Crystal  Space group  Case  Theory  Migration energy [eV]
BaTeSe  Imm2  Se migration by the interstitial mechanism, path: the easiest  ML-r2SCAN+rVV10 on a learned potential's paths  0.4
RhPt  P2₁/m, No. 11  Pt vacancy diffusion, path: the easiest  ML-r2SCAN on a learned potential's paths  1.5
Er2Ni2In  P4/mbm  Ni migration by the vacancy mechanism, path: the easiest  ML-r2SCAN on a learned potential's paths  1.0
PaNb3O6  R-3  Nb migration by the vacancy mechanism, charge: 2, path: the easiest  ML-r2SCAN on a learned potential's paths  2.3
NbK₂Br₂Cl₄  C2/m, No. 12  K vacancy diffusion, ion charge: 1, path: the easiest  ML-r2SCAN+rVV10 on a learned potential's paths  0.5
Y₅C₃N  P6₃mc, No. 186  Yᵢ diffusion, ion charge: 3, path: the easiest  ML-HSE06 on a learned potential's paths  0.9
GaGeAs2  P-3m1  Ge migration by the interstitial mechanism, charge: 3, path: the easiest  ML-r2SCAN+rVV10 on a learned potential's paths  0.5
Ta2Te4O13  P-1  Ta migration by the vacancy mechanism, charge: -1, path: the easiest  ML-HSE06 on a learned potential's paths  2.6
ScB₃N₄  Cm, No. 8  Sc vacancy diffusion, ion charge: 3, path: the easiest  ML-r2SCAN on a learned potential's paths  1.3
BGa₃N₄  P1, No. 1  B vacancy diffusion, ion charge: 3, path: the easiest  ML-r2SCAN on a learned potential's paths  3.0
YLuCaO₄  Pnma, No. 62  Yᵢ diffusion, ion charge: 2, path: the easiest  ML-r2SCAN on a learned potential's paths  1.5
Zn3Lu2  P4132  Zn migration by the interstitial mechanism, path: the easiest  ML-r2SCAN on a learned potential's paths  0.2